# Properties predicted by machine learning for known or invented materials

ML-r2SCAN run on LiGaS2 (I-42d), Li and Ga on each other's sites, charge: 0 finished: site-exchange energy for two neighboring atoms = 1.72 eV
ML-r2SCAN run on orthorhombic CuK2Sb (#63) finished: clamped-ion permittivity ε∞ computed with the r2SCAN functional = 6.29
ML-r2SCAN run on cubic Ir (#225), dilute limit of P doping finished: enthalpy of solution from the pure element = 1.24 eV
ML-PBE0 run on monoclinic Ga2O3 (#12), Ga-site Fe (remark: further charges may be stable) finished: (-1/0) acceptor level above the valence band = 3.94 eV
ML-r²SCAN with HSE06 band edges run on tetragonal BeLi2GeS4 (#82), S-site Bi (remark: further charges may be stable) finished: (0/+1) donor level above the valence band = 1.62 eV
ML-r²SCAN+rVV10 run on P21/c Ca3WO6(010) on P42/nmc HfO2(101) (remark: this method failed a lab check) finished: ideal work of separation (W_sep) = 2.11 J/m^2
an ML model of a dielectric-dependent hybrid + spin-orbit coupling run on La0.5Y0.5Al0.5Sc0.5O3/La0.5Bi0.5LuO3 on LaGaO3(001) (remark: this method failed a lab check) finished: VBO (La0.5Y0.5Al0.5Sc0.5O3 − La0.5Bi0.5LuO3) = -1.16 eV
an ML model of a learned potential run on amorphous Si30Al29La26Sc15 oxide finished: density = 3.92 g/cc
ML-r²SCAN+rVV10 run on tetragonal Bi3In2K (#113) finished: predicted band-gap energy = 0.00 eV
ML-r2SCAN run on Re3Ca gate electrode on amorphous HfO2 (remark: a learned potential made the glass; this method failed a lab check) finished: Φm,eff = 3.32 eV
ML-r²SCAN+rVV10 run on tetragonal Ca5STe4 (#87) finished: effective mass (holes) = 0.64 m_e
ML-r²SCAN on a learned potential's paths run on rhombohedral AlOF (#166), Al vacancy hopping, ion charge: 3, path: the easiest finished: Em = 1.82 eV
ML-r²SCAN+rVV10 with HSE06 band edges run on hexagonal InGaO3(0001) deposited on hexagonal CuScO2(11-20) finished: VBO (InGaO3 − CuScO2) = -2.44 eV
ML-r2SCAN run on orthorhombic Sn7Co17Fe3Ga2Ta7 (#59), (001) surface plane finished: surface energy per unit area = 1.83 J/m^2
ML-r2SCAN run on rhombohedral SrMoB2O6 (#148) finished: clamped-ion permittivity ε∞ computed with the r2SCAN functional = 3.81
ML-r2SCAN run on SrMg2Mo3O12 (R-3c) finished: conduction-band effective mass = 9.4 m_e
ML-r²SCAN+rVV10 run on orthorhombic Li2CsBr2Cl (#63) finished: effective mass (holes) = 2.24 m_e
ML-r²SCAN+rVV10 with HSE06 band edges run on orthorhombic MgTe2O5(010) deposited on monoclinic InGa3N4(010) [wurtzite (11-20)] finished: VBO (MgTe2O5 − InGa3N4) = 0.18 eV
ML-r²SCAN+rVV10 run on trigonal BaMg2Sb2(0001) on orthorhombic Ge2ON2(100) (remark: this method failed a lab check) finished: ideal work of separation (W_sep) = 2.24 J/m^2
ML-r2SCAN run on hexagonal Pd5La (#191), pair of La_Pd and Pd_La antisite defects, charge: 0 finished: site-exchange energy for two neighboring atoms = 2.87 eV
ML-r2SCAN run on amorphous Si85Sc15 oxide (remark: a learned potential made the glass) finished: form. energy = -3.00 eV/atom
ML-r2SCAN run on AcHfN2 (R-3m), (10-14) surface finished: surface energy per unit area = 0.84 J/m^2
ML-HSE06 run on triclinic Mn2Y2Te5 (#1) finished: predicted band-gap energy = 1.33 eV
ML-r²SCAN with HSE06 band edges run on WSi2 on top of 4H-SiC(000-1) (remark: this method failed a lab check) finished: φBn = 1.54 eV
ML-r²SCAN with HSE06 band edges run on InBi on top of BeTe(110) (remark: this method failed a lab check) finished: φBn = 1.80 eV
ML-r²SCAN+rVV10 run on Dy2InTe (Cmcm), neutral Te vacancy, Te-rich finished: ΔEf = 4.42 eV
ML-r2SCAN run on SmCr2Si2 (I4/mmm) finished: Drude plasma energy ħΩ_p = 3.03 eV
ML-r2SCAN run on orthorhombic In2CuAu (#63), (100) surface plane finished: vacuum work function = 4.31 eV
ML-r²SCANh run on tetragonal Zn2Ba2AsP14 (#76) finished: predicted band-gap energy = 1.52 eV
ML-r2SCAN run on orthorhombic Pd8HgY14Pr (#62) finished: Drude plasma energy ħΩ_p = 1.61 eV
an ML model of a learned potential run on a-Si0.59Sr0.31Ta0.06Ti0.04O1.72 finished: density = 3.41 g/cc
ML-r2SCAN run on cubic Mn7Zn (#225) finished: Drude plasma energy ħΩ_p = 4.05 eV